1. tetragonal Cu₂SnPSe₄F [P4/nmm]: ML-r2SCAN+rVV10 predicted band gap 0.19 eV
2. YScO₃–Pb₀.₅Sr₀.₅ZrO₃ heterointerface grown on SrTiO₃(001): an ML model of a dielectric-dependent hybrid + spin-orbit coupling (remark: this method failed a lab check) electron barrier from the first layer into the second -1.95 eV